Approximate values from a learned model for materials that may not exist (not calculations)

Task: estimate the ML-r2SCAN+rVV10 on a learned potential's paths result for interstitial Al (Al_i) diffusion in cubic Al3GaSb4 (P-43m) (ion charge: 3, path: the easiest).
Answer: migration energy 0.79 eV

Task: estimate the ML-r2SCAN on a learned potential's paths result for V_O migration in tetragonal ZnScO2 (P-4m2) (path: the easiest).
Answer: migration energy 1.39 eV

Task: estimate the ML-r2SCAN on a learned potential's paths result for interstitial B (B_i) diffusion in WC-type ruthenium monoboride (path: the easiest).
Answer: migration energy 0.78 eV

Task: estimate the ML-HSE06 on a learned potential's paths result for interstitial S (S_i) diffusion in monoclinic Mg2ZnS3 (Cc) (path: the easiest).
Answer: migration energy 0.55 eV

Task: estimate the ML-HSE06 on a learned potential's paths result for Zn migration by the vacancy mechanism in Zn8Se7O (F-43m) (charge: 2, path: the easiest).
Answer: migration energy 0.94 eV

Q: What does ML-HSE06 on a learned potential's paths give for Ga migration by the interstitial mechanism in GaN (Pbca) (charge: 3, path: the easiest)?
A: The migration energy is 0.74 eV.

Q: What does ML-r2SCAN on a learned potential's paths give for interstitial Na (Na_i) diffusion in tetragonal Ba2Na2NiO2Se2 (I4/mmm) (ion charge: 1, path: the easiest)?
A: The migration energy is 0.20 eV.

Task: estimate the ML-r2SCAN on a learned potential's paths result for V_Ir migration in rhombohedral MgIr2Zn6 (R-3m) (path: the easiest).
Answer: migration energy 2.18 eV

Task: estimate the ML-r2SCAN on a learned potential's paths result for interstitial Ni (Ni_i) diffusion in rhombohedral Al2Ni3Si (R-3m) (path: the easiest).
Answer: migration energy 0.67 eV

Task: estimate the ML-HSE06 on a learned potential's paths result for Al migration by the interstitial mechanism in LuAl3As4 (P-43m) (charge: 3, path: the easiest).
Answer: migration energy 0.97 eV

Q: What does ML-r2SCAN on a learned potential's paths give for V_Ca migration in hexagonal Ca3BN3 (P6_3/mmc) (ion charge: 2, path: the easiest)?
A: The migration energy is 1.01 eV.

Q: What does ML-HSE06 on a learned potential's paths give for V_Hf migration in orthorhombic Ni3HfO5 (Cmcm) (ion charge: 3, path: the easiest)?
A: The migration energy is 2.66 eV.